# Estimates from a network trained on simulations for known or invented materials (not calculations)

According to ML-r2SCAN, largely disordered HfPt deposited on a-HfO₂, interfacial oxygen 7 nm⁻² (remark: a learned potential made the glass; this method failed a lab check) has an effective work function of 3.91 eV.

According to ML-r2SCAN, crystalline Ti deposited on a-HfSiO₄ (remark: a learned potential made the glass; this method failed a lab check) has an effective work function of 3.92 eV.

According to ML-r2SCAN, PtRu on amorphous HfO2 with 2 O/nm² between them (remark: a learned potential made the glass; this method failed a lab check) has an effective work function of 5.11 eV.

According to ML-r2SCAN, FeZn on amorphous ZrO2 (remark: a learned potential made the glass; this method failed a lab check) has an effective work function of 3.88 eV.

According to ML-r2SCAN, Pb₃Sn deposited on a-ZrO₂, interfacial oxygen 2 nm⁻² (remark: a learned potential made the glass; this method failed a lab check) has an effective work function of 4.46 eV.

At the ML-r2SCAN level, crystalline RuW deposited on a-Al₂O₃ (remark: a learned potential made the glass; this method failed a lab check) shows an effective work function of 4.51 eV.

At the ML-r2SCAN level, AlLu deposited on a-ZrO₂, interfacial oxygen 7 nm⁻² (remark: a learned potential made the glass; this method failed a lab check) shows an effective work function of 3.51 eV.

At the ML-r2SCAN level, ReRu deposited on a-Al₂O₃ (remark: a learned potential made the glass; this method failed a lab check) shows an effective work function of 4.41 eV.

According to ML-r2SCAN, Al₃Ru deposited on a-ZrO₂, interfacial oxygen 4.5 nm⁻² (remark: a learned potential made the glass; this method failed a lab check) has an effective work function of 3.65 eV.

At the ML-r2SCAN level, Mo₃Lu deposited on a-ZrO₂, interfacial oxygen 7 nm⁻² (remark: a learned potential made the glass; this method failed a lab check) shows an effective work function of 3.72 eV.

According to ML-r2SCAN, LaTi deposited on a-HfO₂ (remark: a learned potential made the glass; this method failed a lab check) has an effective work function of 3.30 eV.

At the ML-r2SCAN level, crystalline MoW deposited on a-ZrO₂ (remark: a learned potential made the glass; this method failed a lab check) shows an effective work function of 3.98 eV.

At the ML-r2SCAN level, Sn₃Tc deposited on a-SiO₂ (remark: a learned potential made the glass; this method failed a lab check) shows an effective work function of 4.18 eV.

At the ML-r2SCAN level, Pd3Hf on amorphous SiO2 (remark: a learned potential made the glass; this method failed a lab check) shows an effective work function of 4.26 eV.

According to ML-r2SCAN, BaAl on amorphous ZrO2 with 2 O/nm² between them (remark: a learned potential made the glass; this method failed a lab check) has an effective work function of 3.51 eV.

According to ML-r2SCAN, crystalline ScW deposited on a-HfSiO₄ (remark: a learned potential made the glass; this method failed a lab check) has an effective work function of 3.78 eV.

According to ML-r2SCAN, crystalline Hf₃MoC₄ deposited on a-HfO₂, interfacial oxygen 4.5 nm⁻² (remark: a learned potential made the glass; this method failed a lab check) has an effective work function of 3.74 eV.

According to ML-r2SCAN, WZr on amorphous HfO2 with 2 O/nm² between them (remark: a learned potential made the glass; this method failed a lab check) has an effective work function of 3.65 eV.

At the ML-r2SCAN level, crystalline VTaN₂ deposited on a-ZrO₂, interfacial oxygen 7 nm⁻² (remark: a learned potential made the glass; this method failed a lab check) shows an effective work function of 5.05 eV.

According to ML-r2SCAN, largely disordered BeIr on amorphous Al2O3 (remark: a learned potential made the glass; this method failed a lab check) has an effective work function of 4.58 eV.

According to ML-r2SCAN, largely disordered MgY on amorphous HfO2 (remark: a learned potential made the glass; this method failed a lab check) has an effective work function of 3.31 eV.

According to ML-r2SCAN, V deposited on a-SiO₂ (remark: a learned potential made the glass; this method failed a lab check) has an effective work function of 3.92 eV.

According to ML-r2SCAN, largely disordered Ca3Au on amorphous Al2O3 (remark: a learned potential made the glass; this method failed a lab check) has an effective work function of 3.21 eV.

At the ML-r2SCAN level, Pt₃Sb deposited on a-HfO₂ (remark: a learned potential made the glass; this method failed a lab check) shows an effective work function of 4.88 eV.

According to ML-r2SCAN, BaPt deposited on a-ZrO₂, interfacial oxygen 2 nm⁻² (remark: a learned potential made the glass; this method failed a lab check) has an effective work function of 3.65 eV.

According to ML-r2SCAN, Y₃Lu deposited on a-Al₂O₃ (remark: a learned potential made the glass; this method failed a lab check) has an effective work function of 3.41 eV.

According to ML-r2SCAN, Al₃Au deposited on a-HfSiO₄, interfacial oxygen 2 nm⁻² (remark: a learned potential made the glass; this method failed a lab check) has an effective work function of 3.92 eV.

At the ML-r2SCAN level, largely disordered Au₃Lu deposited on a-Al₂O₃ (remark: a learned potential made the glass; this method failed a lab check) shows an effective work function of 4.15 eV.

At the ML-r2SCAN level, AlFe on amorphous HfO2 (remark: a learned potential made the glass; this method failed a lab check) shows an effective work function of 3.51 eV.

According to ML-r2SCAN, Mo₃Lu deposited on a-Al₂O₃ (remark: a learned potential made the glass; this method failed a lab check) has an effective work function of 3.57 eV.

At the ML-r2SCAN level, SrY deposited on a-HfO₂ (remark: a learned potential made the glass; this method failed a lab check) shows an effective work function of 3.23 eV.

At the ML-r2SCAN level, BaGa on amorphous SiO2 (remark: a learned potential made the glass; this method failed a lab check) shows an effective work function of 2.79 eV.